Values estimated by a neural network for known or invented materials:

the (103) AgAl₂La₂ surface (space group Immm) was studied in an ML model of the study of adsorption in HSE06+D4 (starting from r2SCAN's structures), where its adsorption energy ΔE_O calculated with HSE06+D4 equals -2.85 eV.
The (112) surface of NbPd3 (space group I4/mmm) was studied in ML-RPBE, where its DFT (RPBE) adsorption energy for Cl* equals -1.51 eV.
Within an ML model of the study of adsorption in HSE06+D4 (starting from r2SCAN's structures), the (101) CO₂ surface (space group P4₂/nmc) is found to have a CO adsorption energy (HSE06+D4) of -0.12 eV.
the (201) In₂Ni₉Pr surface (space group P4/mbm) was studied in ML-DFT (r2SCAN), where its r2SCAN-calculated hydrogen adsorption energy ΔE_H equals -0.88 eV.
Within ML-DFT (r2SCAN), the (10-14) surface of MgHfO3 (space group R-3) is found to have an adsorption energy of H₂O calculated with the r²SCAN functional of -1.13 eV.
Within ML-RPBE, the (111) surface of CrSr7 (space group Fm-3m) is found to have a DFT (RPBE) adsorption energy for S* of -3.06 eV.
the (11-20) S₂Po₃ surface (space group R-3m) was studied in ML-RPBE, where its RPBE Ead(OH) equals 0.65 eV.
Within ML-RPBE, the (11-20) Pt₂Fe₃V surface (space group P-3m1) is found to have a DFT (RPBE) adsorption energy for O* of -1.21 eV.
the (100) CoZrGe surface (space group C2/m) was studied in ML-RPBE, where its DFT (RPBE) adsorption energy for C* equals 2.02 eV.
the (01-12) Y₅In₂N₃ surface (space group R-3m) was studied in ML-RPBE, where its DFT (RPBE) adsorption energy for H* equals -0.62 eV.
The (001) surface of La3Zn3Ga2 (space group Cmcm) was studied in ML-DFT (r2SCAN), where its r2SCAN-calculated fluorine adsorption energy ΔE_F equals -2.79 eV.
the (010) VRb₂FrTe₃S surface (space group P-1) was studied in an ML model of the study of adsorption in HSE06 (starting from r2SCAN+rVV10's structures), where its E_ads(H) from HSE06 equals 0.23 eV.
Within ML-RPBE, the (11-26) AgV₃C₂ surface (space group R-3m) is found to have a DFT (RPBE) adsorption energy for C* of 1.46 eV.
Within ML-RPBE, the (001) Cu₇NiAs₇Ru₂Rh₇ surface (space group I-4m2) is found to have a DFT (RPBE) adsorption energy for H* of -0.08 eV.
the (010) Co₅Li₂O₁₀ surface (space group C2/m) was studied in an ML model of the study of adsorption in HSE06 (starting from r2SCAN's structures), where its HSE06 adsorption energy of H₂O equals -0.96 eV.
Within an ML model of the study of adsorption in HSE06 (starting from r2SCAN's structures), the (101) Cu₃Sc surface (space group Pnma) is found to have an E_ads(H) from HSE06 of -0.65 eV.
Within an ML model of the study of adsorption in HSE06 (starting from r2SCAN+rVV10's structures), the (11-20) Ga₉Rh₂Ca surface (space group P6/mmm) is found to have a HSE06 adsorption energy of CO of -1.18 eV.
the (116) BiTl₂Rh₉ surface (space group I4mm) was studied in ML-RPBE, where its DFT (RPBE) adsorption energy for O* equals 0.73 eV.
Within ML-RPBE, the (0001) AuNi₃ surface (space group P6₃/mmc) is found to have a DFT (RPBE) adsorption energy for O* of 0.46 eV.
Within an ML model of the study of adsorption in HSE06+D4 (starting from r2SCAN's structures), the (310) TlVH₂Pd₆ surface (space group Pm-3m) is found to have an adsorption energy ΔE_S calculated with HSE06+D4 of -2.04 eV.
The (130) surface of ThTa4C6 (space group Cmcm) was studied in an ML model of the study of adsorption in HSE06+D4 (starting from r2SCAN's structures), where its CO adsorption energy (HSE06+D4) equals -1.69 eV.
Within ML-RPBE, the (041) surface of LaNi4Si2 (space group Cmmm) is found to have a DFT (RPBE) adsorption energy for N* of -0.69 eV.
Within ML-RPBE, the (001) SnAl₂Zn₂ surface (space group I4/mmm) is found to have a DFT (RPBE) adsorption energy for S* of -0.42 eV.
Within an ML model of the study of adsorption in HSE06+D4 (starting from r2SCAN's structures), the (0001) Cu₃KTe₃ surface (space group R-3) is found to have an adsorption energy ΔE_H calculated with HSE06+D4 of 0.48 eV.
Within ML-RPBE, the (101) surface of LaMgNi2Pb2 (space group P-3m1) is found to have a DFT (RPBE) adsorption energy for H* of -0.45 eV.
the (010) Pd₂Ta₃Hg₆S₆ surface (space group Cmmm) was studied in an ML model of the study of adsorption in HSE06 (starting from r2SCAN's structures), where its E_ads(H) from HSE06 equals 0.33 eV.
the (13-1) AuSnAg₁₄Ga₄Sr surface (space group P1) was studied in ML-RPBE, where its DFT (RPBE) adsorption energy for N* equals 1.00 eV.
Within an ML model of the study of adsorption in HSE06 (starting from r2SCAN's structures), the (100) Nb₃Pt₂Sr surface (space group Cmcm) is found to have an E_ads(H) from HSE06 of -0.84 eV.
Within ML-RPBE, the (311) Co₁₆Ta₆Ge₇ surface (space group Fm-3m) is found to have a DFT (RPBE) adsorption energy for H* of -0.85 eV.
the (001) Ni₆GaCrAl₃Th surface (space group P4/mmm) was studied in ML-RPBE, where its DFT (RPBE) adsorption energy for S* equals -2.64 eV.
the (01-15) Zr₃N₂ surface (space group R-3m) was studied in an ML model of the study of adsorption in HSE06+D4 (starting from r2SCAN's structures), where its adsorption energy ΔE_N calculated with HSE06+D4 equals -3.15 eV.
the (321) Rh₁₂Hf₄P surface (space group Im-3m) was studied in ML-RPBE, where its DFT (RPBE) adsorption energy for N* equals -0.58 eV.